ML estimates (not first-principles results).

| formula | space group | system | method | result |
|---|---|---|---|---|
| RbInTe2 | C2 | at 300 K | ML-r2SCAN | κL (isotopically pure) 0.48 W/(m·K) |
| Ca5Ti8Hg6GeO25 | I41/amd | (001) surface, from the bulk band edges | ML-r2SCAN | valence band maximum below the vacuum level 5.44 eV |